These calculated values have been blurred a little, so none is exact.

Going by approximate r2SCAN meta-GGA, the ideal work of separation with unrelaxed surfaces for a Ga3Co/a-HfO2 gate stack (remark: a learned potential made the glass) should be 0.30 J/m2.
Approximate r²SCAN+rVV10 puts the work of separation without relaxation for Ti(11-20)/ML antimonene (remark: the sheet didn't stay whole) at 3.81 J/m2.
Question: For monolayer HfSe2 on PdBi2, what is the work of separation without relaxation in approximate r²SCAN+rVV10? Answer: 1.48 J/m2.
The entry for HfTe2/ML ZrS2 records the approximate r²SCAN+rVV10 work of separation without relaxation as 0.1 J/m2.
For Bi(0001)/ML InSe, the work of separation without relaxation expected from approximate r²SCAN+rVV10 is 0.54 J/m2.
The ideal work of separation with unrelaxed surfaces that approximate r2SCAN meta-GGA assigns to a crystalline Pd/a-Al2O3 gate stack, with 2 interfacial O atoms per nm² (remark: a learned potential made the glass) is 1.3 J/m2.
For 1T-TaSe2/ML Bi2Se3, the approximate r²SCAN+rVV10 work of separation without relaxation is 0.4 J/m2.
The approximate r²SCAN+rVV10 prediction for the work of separation without relaxation of Mg(10-10)/ML MoSSe (Se side down) is about 0.66 J/m2.
Applied to a crystalline Ru3Ni/a-HfO2 gate stack, with 2 interfacial O atoms per nm² (remark: a learned potential made the glass), approximate r2SCAN meta-GGA gives the ideal work of separation with unrelaxed surfaces as 1.57 J/m2.
For a largely disordered BaTa/a-Al2O3 gate stack, with 2 interfacial O atoms per nm² (remark: a learned potential made the glass), the approximate r2SCAN meta-GGA ideal work of separation with unrelaxed surfaces is about 3.5 J/m2.
We report the approximate r2SCAN meta-GGA ideal work of separation with unrelaxed surfaces for an AlCu/a-SiO2 gate stack (remark: a learned potential made the glass) as 0.5 J/m2.
Applied to W(100)/ML WS2, approximate r²SCAN+rVV10 gives the work of separation without relaxation as about 1.96 J/m2.
